## Rh3B (I4/m)
ML-r2SCAN results
product of bulk resistivity and mean free path (ρ$_{0λ}$) along the optimal axis: 9 ×10⁻¹⁶ Ω m²

## rhombohedral Be$_3$Ni$_3$Sb$_3$SiZr$_2$ (R$\bar{3}$m)
ML-r2SCAN results
product of bulk resistivity and mean free path (ρ$_{0λ}$) along the optimal axis: 19 ×10⁻¹⁶ Ω m²

## PdPt4Ge4 (I4/mmm)
ML-r2SCAN results
product of bulk resistivity and mean free path (ρ$_{0λ}$) along the optimal axis: 14 ×10⁻¹⁶ Ω m²

## monoclinic Au$_3$Ca$_2$Ni$_2$Sn$_3$Sr$_3$ (P2$_1$/m)
ML-r2SCAN results
product of bulk resistivity and mean free path (ρ$_{0λ}$) along the optimal axis: 18 ×10⁻¹⁶ Ω m²

## tetragonal Co$_{30}$Cu$_5$Hf$_3$Mg$_2$ (P4/mmm)
ML-r2SCAN results
product of bulk resistivity and mean free path (ρ$_{0λ}$) along the optimal axis: 12 ×10⁻¹⁶ Ω m²

## rhombohedral Mn$_9$ScZr$_2$ (R$\bar{3}$m)
ML-r2SCAN results
product of bulk resistivity and mean free path (ρ$_{0λ}$) along the optimal axis: 32 ×10⁻¹⁶ Ω m²

## orthorhombic CaNiPt (Imma)
ML-r2SCAN results
product of bulk resistivity and mean free path (ρ$_{0λ}$) along the optimal axis: 12 ×10⁻¹⁶ Ω m²

## TaFeZn5 (P4/mmm)
ML-r2SCAN results
product of bulk resistivity and mean free path (ρ$_{0λ}$) along the optimal axis: 21 ×10⁻¹⁶ Ω m²